Surrogate-model predictions for real and hypothetical materials (not calculations).

- ThRh3C (space group Pm-3m): ML-r2SCAN+rVV10 G-modulus 59 GPa
- Pb (111)/single-layer MoSSe (Se side down) junction: ML-r2SCAN+rVV10 with HSE06 band edges (remark: this method failed a lab check) Schottky barrier to the conduction band 0.60 eV